Machine-learning estimates, not calculations

Formula	Symmetry	Case	Theory	Result
beta-Ga2O3	C2/m	Sc atom occupying a Ga site next to a V_O vacancy	surrogate HSE06	binding energy (positive if they attract) (between neutral defects) -0.17 eV
α-Al2O3	-	nearest-neighbor pair of N at an O site and Li on the Al site	ML-estimated HSE06	reaction energy gain for Li_Al(0) + N_O(+3) → Li_Al–N_O(+3) 3.85 eV
GaSb-I	-	Ge on the Ga site next to a Sc atom occupying a Ga site	ML-estimated HSE06	binding energy (positive if they attract) (Ge_Ga(+1) + Sc_Ga(0) → Ge_Ga–Sc_Ga(+1)) 0.02 eV
baddeleyite-type HfO2	-	single Al atom replacing Hf and Cr at an interstitial site on neighbouring sites	estimated HSE06	binding energy (positive if they attract) (Al_Hf(-1) + Cr_i(+3) → Al_Hf–Cr_i(+2)) 1.89 eV
bixbyite Sc2O3	-	complex of W occupying one Sc site and substitutional C on the O site at nearest-neighbour separation	estimated HSE06	binding energy for C_O(-2) + W_Sc(-1) → C_O–W_Sc(-3) 0.9 eV
4H-SiC	P63mc	Ti on Si's site next to vanadium (V, which isn't a vacancy) on Si's site	ML-estimated hybrid DFT (HSE06)	binding energy (positive if they attract) (Ti_Si(0) + vanadium_Si(-1) → Ti_Si–vanadium_Si(-1)) 0.19 eV
CaF2	Fm-3m	phosphorus substituting for calcium next to silicon at a fluorine site	estimated HSE06	binding energy of the -3 complex 2.28 eV
rutile GeO2	-	Mg_Ge substitutional defect immediately neighbouring substitutional Nb on the Ge site	ML-HSE06	binding energy for E_F pinned at the valence band's top 0.31 eV
alpha-quartz SiO2	-	extra Li atom between lattice sites as a nearest neighbour of the Cu_i defect	surrogate HSE06	complex binding energy, Cu_i(+1) + Li_i(+1) → Cu_i–Li_i(+2) -0.99 eV
HfZrO4	Pc	N_i interstitial beside a Ti_Zr substitution, an ordered alloy	ML-predicted HSE06	binding energy (positive if they attract) (between neutral defects) 0.32 eV
bixbyite In2O3	Ia-3	nearest-neighbor pair of substitutional Lu on the In sublattice and a Ga atom occupying an In site	ML-estimated HSE06	binding energy associated with Ga_In(0) + Lu_In(0) → Ga_In–Lu_In(0) 0.02 eV
wurtzite ZnO	P63mc	1NN complex of F occupying one O site with the C_i defect	ML-HSE06	stabilization energy of the pair in F_O(+1) + C_i(+1) → F_O–C_i(+2) -0.49 eV
hexagonal GaN	-	S on N's site next to Y on Ga's site	ML-estimated HSE06	energy released by the reaction S_N(+1) + Y_Ga(0) → S_N–Y_Ga(+1) -0.15 eV
monoclinic ZrO2	-	nearest-neighbour configuration of Ga at a site normally held by Zr and K at an interstitial site	ML-estimated HSE06	energy released by the reaction Ga_Zr(+1) + K_i(+1) → Ga_Zr–K_i(+2) 0.54 eV
diamond cubic Si	Fd-3m	complex of interstitial manganese and interstitial nickel	surrogate HSE06	Fermi-level-dependent binding energy at the conduction band's bottom 0.34 eV
zinc-blende GaAs	F-43m	N_As-Sr_Ga pair	ML-estimated HSE06	binding energy at E_F = the conduction band's bottom 0.94 eV